Surrogate-model predictions

compound  space group  case  functional  binding energy of the complex for neutral defects (positive if bound) [eV]
monoclinic HfO2  P21/c  I on O's site next to a vacancy of Hf  ML-HSE  8.47